The ML-estimated low-frequency dielectric constant of Na3HoGe2O7 is 9.3.
The ML-estimated low-frequency dielectric constant of HfCO3 [No. 55] is 22.0.
The ML-estimated low-frequency dielectric constant of Zn0.25Ni0.75Pt3O6 is 11.2.
The ML-estimated low-frequency dielectric constant of Mn2.7Zn0.3O4 is 12.0.
The ML-estimated low-frequency dielectric constant of SrCdP2Se7 is 10.9.
The ML-estimated low-frequency dielectric constant of Co(SbCl6)2 [No. 2] is 3.62.